# Values estimated by a neural network for real and hypothetical materials (not simulated directly)

crystal, method, remark, predicted optical band gap (Tauc) [eV]
melt-quenched amorphous Si25.6Te5.7In2.4O66.3, ML-r2SCAN with HSE06's shift, a learned potential made the glass; this method failed a lab check, 4.51
glassy (SiO2)0.469(SrO)0.389(Y2O3)0.103(B2O3)0.04, ML-r2SCAN with HSE06's shift, a learned potential made the glass; this method failed a lab check, 6.09
amorphous Si57Na28Al8B7 oxide, ML-r2SCAN with HSE06's shift, a learned potential made the glass; this method failed a lab check, 6.25
glassy (Al2O3)0.77(BaO)0.23, ML-r2SCAN with HSE06's shift, a learned potential made the glass; this method failed a lab check, 5.65
amorphous Si91Al9 oxynitride with 32% N, ML-r2SCAN with HSE06's shift, a learned potential made the glass; this method failed a lab check, 5.56
glassy Ge3Sb18Se79, ML-r2SCAN with HSE06's shift, a learned potential made the glass; this method failed a lab check, 1.29
glassy Ba28Sb10Te19Se43, ML-r2SCAN with HSE06's shift, a learned potential made the glass; this method failed a lab check, 1.58
glassy (GeO2)0.51(TiO2)0.35(SiO2)0.14, ML-r2SCAN with HSE06's shift, a learned potential made the glass; this method failed a lab check, 4.70
amorphous B51Ti49 oxynitride with 22% N, ML-r2SCAN with HSE06's shift, a learned potential made the glass; this method failed a lab check, 3.54
glassy Nb28Sn18Ga18S36, ML-r2SCAN with HSE06's shift, a learned potential made the glass; this method failed a lab check, 1.60
glassy Ge38Te47S15, ML-r2SCAN with HSE06's shift, a learned potential made the glass; this method failed a lab check, 0.56
glassy Al0.67Si0.24Zr0.09O1.052N0.409, ML-r2SCAN with HSE06's shift, a learned potential made the glass; this method failed a lab check, 4.42
glassy Hf0.76La0.18Al0.06O1.02N0.574, ML-r2SCAN with HSE06's shift, a learned potential made the glass; this method failed a lab check, 3.54
glassy Ga0.71Al0.16Zr0.13O0.626N0.626, ML-r2SCAN with HSE06's shift, a learned potential made the glass; this method failed a lab check, 3.13
glassy Ge17P44Te39, ML-r2SCAN with HSE06's shift, a learned potential made the glass; this method failed a lab check, 0.56
amorphous Si80Al20 oxynitride with 59% N, ML-r2SCAN with HSE06's shift, a learned potential made the glass; this method failed a lab check, 5.05